Machine-learning estimates, not calculations

{"formula": "Cmcm HfGe2(001) on I4/mmm Gd2BiO2(001)", "xc": "ML-r2SCAN+rVV10", "interfacial work of separation [J m⁻²]": 2.21}
{"formula": "KAs(001) on top of copper gallium oxide (01-12)", "xc": "ML-r2SCAN+rVV10", "interfacial work of separation [J m⁻²]": 0.57}
{"formula": "Pmn21 Cu2CdSiS4(010) on Pnma CuSbS2(001)", "xc": "ML-r2SCAN+rVV10", "interfacial work of separation [J m⁻²]": 0.76}
{"formula": "dihafnium sulfide (0001) on top of scandium fluoride (110)", "xc": "ML-r2SCAN+rVV10", "remark": "this method failed a lab check: work of separation", "interfacial work of separation [J m⁻²]": 1.28}